ML-r²SCAN predicts that Sc$_{2}$Ni$_{4}$Ag$_{3}$ [Cmce, orthorhombic] has a formation enthalpy of -0.19 eV/atom.

ML-DD-RSH-CAM predicts that a promethium-for-mercury substitution in MgHgCd$_{2}$Se$_{4}$ [I$\bar{4}$2m, tetragonal] (remark: further charges may be stable; 4f levels left out) has a trap level E$_{t}$ − E$_{v}$ (+/0) of 2.12 eV.

ML-r²SCAN+U gives SrMn$_{2}$O$_{4}$(001) surface [P2$_{1}$/c, monoclinic] (from the bulk band edges) a valence band maximum below the vacuum level of 5.10 eV.

ML-r²SCAN+rVV10, averaged at 300 K gives MgSc$_{2}$S$_{4}$ [P2/m, monoclinic] an average hole effective mass of 0.75 m0.